- SmInSn [P63mc, hexagonal]: ML-r2SCAN V/N 28.4 Å³/atom